In place of calculations or measurements, all entries below give a machine-learned model's estimate of what the named method would yield. Some random noise has been added.

The value we adopt for the ML-r2SCAN work of separation after relaxation of the Ag(001)/fluorite-type BaF2(111) interface with 7.1 atoms of S per square nanometre (remark: not checked against measurements) is about 0.1 J/m².
Modelling Ta(110)/YOF(0001) (rhombohedral oxyfluoride structure) with 0.38 ML of Mg between film and substrate (remark: this method failed a lab check: a work of adhesion's change between two substrates) with ML-r2SCAN+rVV10, one finds that the separation energy per unit area (after relaxation, impurity kept on the side that minimizes the energy) is 0.88 J/m2.
The value we adopt for the ML-HSE06 association energy (energy released on pairing, with all species neutral) of one Ga atom in place of a host Mo atom paired with the Sc adatom at nearest-neighbour distance in monolayer MoS2 is about 4.6 eV.
Q: What is the ML-r2SCAN+rVV10 relaxed work of separation for TiN(001) in contact with monazite-type LaPO4(010) across an interface containing Si at 0.61 monolayer coverage (remark: this method failed a lab check: a work of adhesion's change between two substrates)? A: 0.5 J/m².
At the ML-r2SCAN+rVV10 level, the work of adhesion (energy per area to part the interface into relaxed surfaces, leaving the impurity where the energy is lower) for Pd(001) in contact with B-ended Mo2B(001) (CuAl2 structure) across an interface containing 8.2e14 atoms/cm² of Cl (remark: this method has passed no lab check, and failed one on pairs that react) is 1.0 J/m2.
ML-r2SCAN | Cu(001) on rutile-type MgF2(110) with H at an areal density of 8.8 nm^-2 between them (remark: not checked against measurements) | work of adhesion (energy per area to part the interface into relaxed surfaces, leaving the impurity where the energy is lower) | about 0.5 J/m²
Property: relaxed work of adhesion; system: an overlayer of Rh(111) on monoclinic tungsten trioxide-type WO3(010) with Mg at a dose of 8.1e14 cm^-2 at the buried interface (remark: this method failed a lab check: a work of adhesion's change between two substrates); ML-r2SCAN+rVV10 value: 2.3 J/m².
The ML-r2SCAN number for the segregation energy of a single vanadium interstitial sitting between the ZrNi3 film and the Si(001) surface (remark: an idealized interface) is -1.9 eV.
Method: ML-HSE06; property: pairing energy (isolated neutral defects minus neutral pair, positive if bound); structure: the nearest-neighbour configuration of the As_O substitutional defect and S substituting for O in rutile TiO2; value: 0.5 eV.
Here the pair dissociation energy (energy needed to split the neutral pair into isolated neutral defects) for a defect pair in SrTiO3 with the Re_Ti substitutional defect next to Al occupying one Ti site is given by ML-HSE06 as 1.44 eV.
Note on one Sn atom in place of a host La atom directly beside one Sb atom in place of a host O atom in La2O3: pair stabilization energy (energy saved by combining two neutral defects into a neutral complex) with ML-HSE06 is 4.4 eV.
